These calculated values have been blurred a little, so none is exact.

Approximate HSE06 puts the CBO (Al0.25Ga0.75As relative to GaAs) for the interface of Al0.25Ga0.75As on GaAs(001) at about 0.28 eV.
Here the E_seg (relative to bulk AlN) for Si incorporated on Al or Ga sites at the AlN/GaN(0001) heterojunction interface (sheet concentration of 2.85×10¹⁴ atoms/cm²) is given by approximate HSE06 as -0.43 eV.
With approximate r²SCAN (VASP, unrelaxed, k points: 4, spin orbit: False), the segregation energy relative to the bulk for a-Hf0.50Si0.50/Si contact sample #3 with Si-site B in the film (site #1, neighbors 3 × Hf, 2 × Si) is about -0.6 eV.
For the energy barrier for three-dimensional migration for Cu migration by the interstitial mechanism in ZnSe (F-43m, zinc-blende, charge +1), the approximate r2SCAN value is 0.52 eV.
According to approximate HSE06, the E_seg (relative to bulk InP) for Se incorporated on As or P sites at the In0.5Ga0.5As/InP(001) heterojunction interface (sheet concentration of 1.43×10¹⁴ atoms/cm²) equals -0.1 eV.
Here the Eb (neutral pair from neutral constituents, positive means attraction) for a Mg–B defect pair (Mg_Si–B_Si) in alpha-quartz SiO2 (remark: the host may rearrange around Mg_Si(0)) is given by approximate HSE06 as about 3.05 eV.
The entry for the interface of In0.625Al0.375As0.625P0.375 with In0.625Al0.375As0.8125P0.1875 on InP(001) records the approximate HSE06+SOC CBO (In0.625Al0.375As0.8125P0.1875 relative to In0.625Al0.375As0.625P0.375) as -0.07 eV.
We consider Al0.6875Ga0.3125As0.5625P0.4375/GaAs0.8125P0.1875 on AlAs0.625P0.375(001), for which the approximate HSE06+SOC VBO (Al0.6875Ga0.3125As0.5625P0.4375 relative to GaAs0.8125P0.1875) is about -0.41 eV.
Note on a MoSTe/Mo0.25W0.75Se2 van der Waals heterostructure: CBO (MoSTe relative to Mo0.25W0.75Se2) with approximate r²SCAN+rVV10 with HSE06 band edges is 0.53 eV.
Evaluating the E_seg (relative to bulk In0.5Ga0.5P) for O incorporated on As or P sites at the In0.5Ga0.5P/GaAs(001) heterojunction interface (sheet concentration of 1.56×10¹⁴ atoms/cm²) with approximate HSE06 gives 0.0 eV.
